Estimates, from a fitted model

Columns: ML-estimated index n; ML-estimated indentation hardness [GPa]; ML-estimated band gap E_g [electron-volts]
CsTmW2O8 is 2.0 4.8 4.1
CdSnSb2 is 3.3 2.2 0.09
Tl2TeO4 is 2.1 1.9 2.9
Cs3H5Ni is 1.8 1.6 3.2
NaZnF2.94O0.06 (No. 62) is 1.4 2.2 7.0
YbCu4B3O10 is 1.9 7.7 2.6
TlFeCl4 is 2.0 0.79 2.4
CuNiPtO4 is 2.5 7.1 1.5
Cs2Zn2(SO4)3 is 1.6 2.8 6.4
C2H8TeF6 is 1.5 0.9 5.3
Rb6CdSiPd3Se9 is 2.3 1.5 1.5
BrO2AsCl6 (No. 65) is 1.9 0.8 2.6
Al0.1Ga0.9N is 2.3 16 3.5
CaCl2O7Li2 is 1.5 1.7 7.5
(NH4)2PtI6 is 2.3 1.0 1.3
Sc2SiTiO7 is 2.0 10 4.4
BaLaInO4 (No. 139) is 2.1 5.8 4.0
Ag2SeS4 is 2.7 1.1 2.0
N2H8TeI6 is 2.3 0.79 1.6
Mg3GaAgSb6S14 is 3.0 1.5 1.7
PbMgTeO6 is 2.1 7.2 2.6